| formula | symmetry | system | theory | remark | E(+/0) - E_VBM [eV] |
|---|---|---|---|---|---|
| Cs3KNa8(BO3)4 | Pmm2 | Ba on Cs's site | ML-r²SCAN with HSE06 band edges | further charges may be stable | 4.4 |
| AlBN2 | Pmc21, #26 | Al self-interstitial (Al_i) | ML-hybrid DFT (HSE06) | further charges may be stable | 4.7 |